* Dy2CdSi2 in P4/mbm: ML-PBEsol intrinsic resistivity at 300 K 34.6 uOhm cm
* Nb(110)–1L α-In₂Se₃ (tetrahedral In down) interface: ML-r2SCAN+rVV10 unrelaxed work of adhesion 5.50 J/m^2
* Hf-terminated SrHfO₃(101) (orthorhombic perovskite type)/Bi(0001) interface: ML-r2SCAN+rVV10 with HSE06 band edges Ec − EF at the interface 3.20 eV
* Ba₂Cu₂PaS₅ in C2/m, monoclinic, Zn substitutional on Ba (Zn_Ba), in the growth that favours it most: ML-r2SCAN with HSE06 band edges (remark: further charges may be stable) formation energy with the Fermi level at midgap 1.32 eV
* amorphous Zr35Co25Ti16Cu24: ML-r²SCAN (remark: a learned potential made the glass) energy of formation -0.06 eV/atom
* a-In₂O₃–ZnO–SnO₂–Ga₂O₃ (45.5 mol% In₂O₃, 34.8 mol% ZnO, 13.6 mol% SnO₂, 6.1 mol% Ga₂O₃): ML-r²SCAN (remark: a learned potential made the glass) static relative permittivity 15.3
* CrTc₇Te₇S₉ in C2, monoclinic: ML-r²SCAN intrinsic resistivity at 300 K 166 uOhm cm
* AgCuAs₂O₆ in C2/c, monoclinic, neutral vacancy on the Ag sublattice (V_Ag), Ag-rich: ML-r²SCAN E_form 0.17 eV
* CoVO₄·H₂O in P-1, triclinic: ML-r2SCAN+U average electron effective mass 5.7 m_e
* tetragonal CuGaSe₂(110) on chalcopyrite CuBS₂(110): ML-r2SCAN+rVV10 with HSE06 band edges valence band offset (CuGaSe₂ relative to CuBS₂) 0.64 eV
* LaTbAlSn in Amm2, orthorhombic: ML-r²SCAN bulk modulus B 62 GPa
* ZrAt2 in P63/mmc: ML-HSE06 predicted band-gap energy 0.70 eV
* Al₃Si electrode on a-HfSiO₄: ML-r²SCAN (remark: a learned potential made the glass) unrelaxed W_sep 1.40 J/m^2
* AlGaF10 in C2/c: ML-r2SCAN+rVV10 average electron effective mass 5.1 m_e
* DyZr₃N₂ in C2/m, monoclinic: ML-r²SCAN intrinsic resistivity at 300 K 82 uOhm cm
* Ba2Al9NiAg2Pd4 in Cmcm: ML-r²SCAN shear modulus μ 40.5 GPa
* Ti₆IrSn₅ in Cmmm, orthorhombic: ML-r²SCAN bulk modulus B 117 GPa
* MnVPd₄Se₆ in R-3m, rhombohedral: ML-r2SCAN+rVV10 (remark: without LO-TO splitting) highest optical phonon frequency at Γ 271 1/cm
* Ag2In2SeS3 in C2: ML-r2SCAN+rVV10 bulk modulus B 58 GPa
* Rb₄SI₂ in Pbam, orthorhombic: ML-r2SCAN+rVV10 predicted band-gap energy 2.26 eV
* Tl₄Si₃P₃N₁₃ in P-43n, cubic: ML-r²SCAN predicted band-gap energy 2.15 eV
* KBa₇Bi₃Se₃ in R3, rhombohedral, (10-11) face: ML-RPBE ΔE_O (RPBE) -0.26 eV
* La₃Mn₅Zn₇Cd₄Ru in P4mm, tetragonal: ML-r²SCAN intrinsic resistivity at 300 K 78 uOhm cm
* BaWO₄-II: ML-r2SCANh static εr 15.8